# Properties predicted by machine learning

compound  symmetry  method  estimated band-gap energy [eV]
Si15Sn15Os2C32  P-1, triclinic  ML-HSE06  1.10